Machine-learning estimates, not calculations

monoclinic HfO2, I on O's site next to interstitial O by surrogate HSE06 => binding energy evaluated at the host's own trapped hole's level 0.13 eV
wurtzite GaN, substitutional Ni on the Ga site paired with Fe substituting for Ga at nearest-neighbour distance by ML-estimated HSE06 (remark: shallow levels aren't counted) => 0/-1 thermodynamic level (from VBM) 1.14 eV
SiC [P63mc], diffusing Cu interstitials, q = +2, 4H by surrogate r2SCAN => long-range migration barrier 1.74 eV
h-BN [P63/mmc], Ge_B-V_B pair by ML-predicted HSE06 (remark: shallow levels aren't counted) => ε(0/-1) measured down from the conduction band edge 2.48 eV
zinc-blende AlAs [F-43m], complex of scandium replacing an aluminum atom and interstitial cobalt by estimated HSE06 (remark: shallow levels aren't counted) => ε(+1/0) referenced to the valence band edge 1.94 eV
α-quartz SiO2, Na on Si's site next to interstitial Be by estimated HSE06 => binding energy (positive if they attract) (Fermi level at mid-gap) 4.83 eV
cubic InP [F-43m], nearest-neighbor pair of the In vacancy and B replacing an In atom by estimated HSE06 => binding energy associated with B_In(0) + v_In(0) → B_In–v_In(0) 0.16 eV
β-Ga2O3 [C2/m], Cl_O-Li_Ga complex by surrogate HSE06 (remark: shallow levels aren't counted) => +2/+1 level relative to the VBM 0.63 eV